| formula | space group | method | mean linear thermal expansion at 300 K by r2SCAN [10⁻⁶/K] |
|---|---|---|---|
| NbCoC2 | P4/nmm, tetragonal | ML-r2SCAN, quasi-harmonic to first order | 6.2 |
| Th3Ir2S2 | R-3m, rhombohedral | ML-r2SCAN, quasi-harmonic to first order | 8.9 |